# Values estimated by a neural network for known or invented materials (not simulated directly)

Compound & Space group & Case & Theory & Formation energy [eV] \\
\hline
SnMnAs$_{2}$O$_{6}$ & P2$_{1}$/c, monoclinic & neutral O monovacancy, O-rich growth conditions & ML-r2SCAN+U & 3.29 \\
Fe$_{5}$C$_{2}$P & I4/mcm, tetragonal & neutral C monovacancy, C-rich growth conditions & ML-r²SCAN & -0.19 \\
Ni3Mn2NbO8 & C2/m & neutral Nb vacancy, Nb-rich & ML-r2SCAN+U & 9.13 \\
ZrNb$_{2}$ & P2$_{1}$2$_{1}$2, orthorhombic & neutral Zr monovacancy, Zr-rich growth conditions & ML-r²SCAN & 3.30 \\